ML estimates for possibly hypothetical materials (not simulated directly):

When BaMg3Al8 (R3m) is calculated with ML-DFT-r2SCAN, the visible transmittance T_vis at a film thickness of 10 nm is 14 %.

We ran ML-DFT-r2SCAN on LaAuGa2 (Cmcm) and found that its visible transmittance T_vis at a film thickness of 10 nm is 20 %.

We ran ML-DFT-r2SCAN on La2IrAg2 (C2/m) and found that its visible transmittance T_vis at a film thickness of 10 nm is 29 %.

We ran ML-DFT-r2SCAN on Bi3Ir2Si4 (C2/m) and found that its visible transmittance T_vis at a film thickness of 10 nm is 22 %.

We ran ML-DFT-r2SCAN on Eu6MgPt (R-3m) and found that its visible transmittance T_vis at a film thickness of 10 nm is 40 %.

We ran ML-DFT-r2SCAN on NaSiTc3AgPd2 (P-4m2) and found that its visible transmittance T_vis at a film thickness of 10 nm is 17 %.

When CrAlSi (P3212) is calculated with ML-DFT-r2SCAN, the visible transmittance T_vis at a film thickness of 10 nm is 25 %.

We ran ML-DFT-r2SCAN on CaAlZn (C2/m) and found that its visible transmittance T_vis at a film thickness of 10 nm is 20 %.

When SrMg2Ga4Al (R-3m) is calculated with ML-DFT-r2SCAN, the visible transmittance T_vis at a film thickness of 10 nm is 15 %.

We ran ML-DFT-r2SCAN on Cd15ReO8Te8 (C2) and found that its visible transmittance T_vis at a film thickness of 10 nm is 65 %.

When YMg2Pt9 (R-3m) is calculated with ML-DFT-r2SCAN, the visible transmittance T_vis at a film thickness of 10 nm is 21 %.

When BaCu2Y2 (I4/mmm) is calculated with ML-DFT-r2SCAN, the visible transmittance T_vis at a film thickness of 10 nm is 40 %.

We ran ML-DFT-r2SCAN on SrZn3 (R-3m) and found that its visible transmittance T_vis at a film thickness of 10 nm is 36 %.

We ran ML-DFT-r2SCAN on Ta4Fe2Cu3Rh (I4/mmm) and found that its visible transmittance T_vis at a film thickness of 10 nm is 19 %.

We ran ML-DFT-r2SCAN on MgPd4Zn (C2/m) and found that its visible transmittance T_vis at a film thickness of 10 nm is 31 %.

We ran ML-DFT-r2SCAN on LiV2GaCo2 (P3m1) and found that its visible transmittance T_vis at a film thickness of 10 nm is 12 %.